Estimated by a model fitted to DFT

* hexagonal La2O3 in P-3m1, Si at a site normally held by O next to one H atom in an interstitial position: ML-estimated HSE06 binding energy when E_F lies at the conduction band's bottom 0.14 eV